Output of a DFT surrogate for possibly hypothetical materials:

Compound & Method & Remark & Result \\
\hline
SiGe (15.625% Ge)/In$_{0.25}$Al$_{0.3125}$Ga$_{0.4375}$As heterostructure, pseudomorphic on Sn(001) & ML-HSE06 + SOC & this method failed a lab check & barrier height for electrons going from Si$_{0.84375}$Ge$_{0.15625}$ to In$_{0.25}$Al$_{0.3125}$Ga$_{0.4375}$As 0.58 eV \\
GaAsP (12.5% P)/AlAsP (50% P) heterostructure, pseudomorphic on In$_{0.25}$Al$_{0.75}$As(001) & ML-HSE06 + SOC & this method failed a lab check & barrier height for electrons going from GaAs$_{0.875}$P$_{0.125}$ to AlAs$_{0.5}$P$_{0.5}$ -0.05 eV \\
In0.4375Ga0.5625As/AlAs0.625Sb0.375 on In0.75Al0.25P(110) & ML-HSE06 + SOC & this method failed a lab check & barrier height for electrons going from In$_{0.4375}$Ga$_{0.5625}$As to AlAs$_{0.625}$Sb$_{0.375}$ 0.55 eV \\
In$_{0.25}$Ga$_{0.75}$As$_{0.1875}$Sb$_{0.8125}$/InAlP (75% In) heterostructure, pseudomorphic on GaSb(001) & ML-HSE06 + SOC & this method failed a lab check & barrier height for electrons going from In$_{0.25}$Ga$_{0.75}$As$_{0.1875}$Sb$_{0.8125}$ to In$_{0.75}$Al$_{0.25}$P 0.12 eV \\
InAs0.75P0.0625Sb0.1875/In0.375Al0.3125Ga0.3125As on InP(001) & ML-HSE06 + SOC & this method failed a lab check & barrier height for electrons going from InAs$_{0.75}$P$_{0.0625}$Sb$_{0.1875}$ to In$_{0.375}$Al$_{0.3125}$Ga$_{0.3125}$As 0.44 eV \\
HgMgSe (50% Hg)/AlGaSb (43.75% Al) heterostructure, pseudomorphic on InAs(001) & ML-HSE06 + SOC & this method failed a lab check & barrier height for electrons going from Hg$_{0.5}$Mg$_{0.5}$Se to Al$_{0.4375}$Ga$_{0.5625}$Sb 1.11 eV \\
InGaAs (81.25% In)/CdTe heterostructure, pseudomorphic on InAs(001) & ML-HSE06 + SOC & this method failed a lab check & barrier height for electrons going from In$_{0.8125}$Ga$_{0.1875}$As to CdTe 1.04 eV \\
GaP/In0.5Al0.0625Ga0.4375P on InP(001) & ML-HSE06 + SOC & this method failed a lab check & barrier height for electrons going from GaP to In$_{0.5}$Al$_{0.0625}$Ga$_{0.4375}$P 0.22 eV \\
SiGe (90.625% Ge)/SiGe (25% Ge) heterostructure, pseudomorphic on Sn$_{0.5}$Ge$_{0.5}$(001) & ML-HSE06 + SOC & this method failed a lab check & barrier height for electrons going from Si$_{0.09375}$Ge$_{0.90625}$ to Si$_{0.75}$Ge$_{0.25}$ -0.32 eV \\
SiGe (50% Ge)/SiGe (43.75% Ge) heterostructure, pseudomorphic on Si$_{0.5}$Ge$_{0.5}$(001) & ML-HSE06 + SOC & this method failed a lab check & barrier height for electrons going from Si$_{0.5}$Ge$_{0.5}$ to Si$_{0.5625}$Ge$_{0.4375}$ -0.06 eV \\
AlAs0.25Sb0.75/In0.125Ga0.875P on GaSb(001) & ML-HSE06 + SOC & this method failed a lab check & barrier height for electrons going from AlAs$_{0.25}$Sb$_{0.75}$ to In$_{0.125}$Ga$_{0.875}$P -0.80 eV \\
In$_{0.1875}$Ga$_{0.8125}$As$_{0.3125}$P$_{0.6875}$/Al$_{0.25}$Ga$_{0.75}$As$_{0.625}$P$_{0.375}$ heterostructure, pseudomorphic on AlAs$_{0.55}$Sb$_{0.45}$(110) & ML-HSE06 + SOC & this method failed a lab check & barrier height for electrons going from In$_{0.1875}$Ga$_{0.8125}$As$_{0.3125}$P$_{0.6875}$ to Al$_{0.25}$Ga$_{0.75}$As$_{0.625}$P$_{0.375}$ 0.16 eV \\
InGaAs (56.25% In)/Zn$_{0.875}$Cd$_{0.125}$S$_{0.625}$Te$_{0.375}$ heterostructure, pseudomorphic on GaAs(001) & ML-HSE06 + SOC & this method failed a lab check & barrier height for electrons going from In$_{0.5625}$Ga$_{0.4375}$As to Zn$_{0.875}$Cd$_{0.125}$S$_{0.625}$Te$_{0.375}$ 0.64 eV \\
In$_{0.1875}$Ga$_{0.8125}$As$_{0.6875}$Sb$_{0.3125}$/InGaAs (37.5% In) heterostructure, pseudomorphic on AlP(001) & ML-HSE06 + SOC & this method failed a lab check & barrier height for electrons going from In$_{0.1875}$Ga$_{0.8125}$As$_{0.6875}$Sb$_{0.3125}$ to In$_{0.375}$Ga$_{0.625}$As -0.16 eV \\
InGaAs (25% In)/AlGaAs (25% Al) heterostructure, pseudomorphic on AlAs$_{0.75}$P$_{0.25}$(001) & ML-HSE06 + SOC & this method failed a lab check & barrier height for electrons going from In$_{0.25}$Ga$_{0.75}$As to Al$_{0.25}$Ga$_{0.75}$As 0.43 eV \\
GaAs/GeSn (12.5% Sn) heterostructure, pseudomorphic on AlAs(001) & ML-HSE06 + SOC & this method failed a lab check & barrier height for electrons going from GaAs to Ge$_{0.875}$Sn$_{0.125}$ -0.11 eV \\
In$_{0.3125}$Al$_{0.5}$Ga$_{0.1875}$N/InAlN (6.25% In) heterostructure, pseudomorphic on GaN(0001) & ML-HSE06 + SOC & this method failed a lab check & barrier height for electrons going from In$_{0.3125}$Al$_{0.5}$Ga$_{0.1875}$N to In$_{0.0625}$Al$_{0.9375}$N 1.38 eV \\
SiSn (6.25% Sn)/SiGe (40.625% Ge) heterostructure, pseudomorphic on Si$_{0.5}$Ge$_{0.5}$(001) & ML-HSE06 + SOC & this method failed a lab check & barrier height for electrons going from Si$_{0.9375}$Sn$_{0.0625}$ to Si$_{0.59375}$Ge$_{0.40625}$ 0.22 eV \\
Zn0.375Cd0.625Se/AlAs on GaAs(001) & ML-HSE06 + SOC & this method failed a lab check & barrier height for electrons going from Zn$_{0.375}$Cd$_{0.625}$Se to AlAs 0.70 eV \\
AlSb/In$_{0.0625}$Al$_{0.375}$Ga$_{0.5625}$As$_{0.1875}$Sb$_{0.8125}$ heterostructure, pseudomorphic on GaSb(001) & ML-HSE06 + SOC & this method failed a lab check & barrier height for electrons going from AlSb to In$_{0.0625}$Al$_{0.375}$Ga$_{0.5625}$As$_{0.1875}$Sb$_{0.8125}$ -0.33 eV \\
InAs/InAlSb (25% In) heterostructure, pseudomorphic on GaSb(001) & ML-HSE06 + SOC & this method failed a lab check & barrier height for electrons going from InAs to In$_{0.25}$Al$_{0.75}$Sb 1.39 eV \\
CdMgTe (87.5% Cd)/CdTe heterostructure, pseudomorphic on MgSe$_{0.125}$Te$_{0.875}$(110) & ML-HSE06 + SOC & this method failed a lab check & barrier height for electrons going from Cd$_{0.875}$Mg$_{0.125}$Te to CdTe -0.09 eV \\
InAsP (93.75% P)/In$_{0.125}$Al$_{0.6875}$Ga$_{0.1875}$As$_{0.4375}$Sb$_{0.5625}$ heterostructure, pseudomorphic on In$_{0.25}$Al$_{0.75}$As(001) & ML-HSE06 + SOC & this method failed a lab check & barrier height for electrons going from InAs$_{0.0625}$P$_{0.9375}$ to In$_{0.125}$Al$_{0.6875}$Ga$_{0.1875}$As$_{0.4375}$Sb$_{0.5625}$ 0.58 eV \\
CdTe/In0.25Al0.75As0.75Sb0.25 on InP(001) & ML-HSE06 + SOC & this method failed a lab check & barrier height for electrons going from CdTe to In$_{0.25}$Al$_{0.75}$As$_{0.75}$Sb$_{0.25}$ 0.32 eV \\